Estimated by a model fitted to DFT

Compound, Functional, Remark, Result
defect chalcopyrite ZnAl2Se4(001)/orthorhombic AgCuS(010), ML-r2SCAN+rVV10, -, work of separation per unit area 1.1 J/m²
tetragonal VNi3(101)/hexagonal Co(10-11), ML-r2SCAN+rVV10, -, work of separation per unit area 5.1 J/m²
Pbcn Mo2C(101) on I41/amd YVO4(100), ML-r2SCAN+rVV10, this method failed a lab check: work of separation, work of separation per unit area 1.6 J/m²
trigonal Ag2F(01-11)/tetragonal AlGaAs2(100) [zincblende (110)], ML-r2SCAN+rVV10, this method failed a lab check: work of separation, work of separation per unit area 1.5 J/m²
MgCu2-type HfMo2(100)/hexagonal Ho(10-10), ML-r2SCAN+rVV10, -, work of separation per unit area 3.6 J/m²
cubic GaAs(110)/tetragonal MgSiAs2(001), ML-r2SCAN+rVV10, -, work of separation per unit area 1.2 J/m²
monoclinic Ta6S(001)/trigonal Ti3O(0001), ML-r2SCAN+rVV10, -, work of separation per unit area 4.5 J/m²
rhombohedral MoS2(0001)/hexagonal Li3P(0001), ML-r2SCAN+rVV10, -, work of separation per unit area 0.4 J/m²
tetragonal MgF2(101)/monoclinic HfSe3(001), ML-r2SCAN+rVV10, -, work of separation per unit area 0.3 J/m²
trigonal Ta2C(0001)/cubic ZnS(110), ML-r2SCAN+rVV10, this method failed a lab check: work of separation, work of separation per unit area 2.7 J/m²
Al(111) in contact with Li3PO4(010) (lithiophosphate structure), ML-r2SCAN+rVV10, this method failed a lab check: a work of adhesion's change between two substrates, interface separation energy 0.5 J/m²
cubic YPt3(110)/cubic LaB6(111), ML-r2SCAN+rVV10, -, work of separation per unit area 3 J/m²
Pm-3m AuZn(110) on P21/m MoTe2(001), ML-r2SCAN+rVV10, -, work of separation per unit area 0.7 J/m²
Fm-3m ScB12(110) on F-43m ZnTe(110), ML-r2SCAN+rVV10, this method failed a lab check: work of separation, work of separation per unit area 1.4 J/m²
P63/mmc CuS(0001) on Pm-3m TaIr3(111), ML-r2SCAN+rVV10, -, work of separation per unit area 2.6 J/m²
monoclinic Al2O3(100)/orthorhombic SiS2(110), ML-r2SCAN+rVV10, -, work of separation per unit area 0.2 J/m²
cubic YPt3(111)/orthorhombic SiSe2(100), ML-r2SCAN+rVV10, this method failed a lab check: work of separation, work of separation per unit area 0.7 J/m²
hexagonal Ti2AlC(0001)/tetragonal Ca2ZnN2(110), ML-r2SCAN+rVV10, this method failed a lab check: work of separation, work of separation per unit area 3.6 J/m²
FeSi-type PdGa(110)/cubic KZnF3(110), ML-r2SCAN+rVV10, this method failed a lab check: work of separation, work of separation per unit area 0.8 J/m²
tetragonal FePt(001)/rhombohedral Ga2O3(01-12), ML-r2SCAN+rVV10, this method failed a lab check: work of separation, work of separation per unit area 2.3 J/m²
AlB2-type ThNi2(0001)/hexagonal C(0001), ML-r2SCAN+rVV10, -, work of separation per unit area 1 J/m²
orthorhombic AuSn4(110)/tetragonal V3B2(100), ML-r2SCAN+rVV10, -, work of separation per unit area 3 J/m²
Au(111) in contact with N-ended Ti3AlN(001) (antiperovskite structure), ML-r2SCAN+rVV10, "this method has passed no lab check, and failed one on pairs that react", interface separation energy 2.6 J/m²
Fddd TiSi2(001) on I41md TaP(001), ML-r2SCAN+rVV10, -, work of separation per unit area 4.6 J/m²